Output of a DFT surrogate for real and hypothetical materials

| Compound | Symmetry | Case | Functional | Remark | Result |
|---|---|---|---|---|---|
| amorphous Si30.3Sc4.5O60.6N4.6 | - | - | ML-r2SCAN | a learned potential made the glass | formation energy -2.83 eV/atom |
| Si2(HfN2)N2 | Aea2 | Sb on N's site | ML-r2SCAN with HSE06 band edges | further charges may be stable | transition level above valence band (+1/0) 1.61 eV |
| 1L-α-In2Se3 (tetrahedral In down) in contact with Ta2Se | - | - | ML-r2SCAN+rVV10 with HSE06 band edges | this method failed a lab check | electron barrier 0.13 eV |
| MoCrB2 | No. 38 | - | ML-r2SCAN | - | plasma frequency 3.59 eV |
| LiFeCuO5 | No. 229 | - | ML-r2SCAN+U | - | shear modulus 44.1 GPa |
| LiCdAlF6 | No. 188 | - | ML-r2SCAN | - | electronic permittivity 2.16 |
| In2O2FCl (001) surface | No. 129 | - | ML-r2SCAN+rVV10 | - | ionization energy 8.02 eV |
| BeSi2CN2 | No. 119 | zirconium substitutional on beryllium (Zr_Be) | an ML model of the study of a defect (r2SCAN, against HSE06's band edges) | further charges may be stable | defect's formation energy in mid-gap, under the growth that favours it 3.19 eV |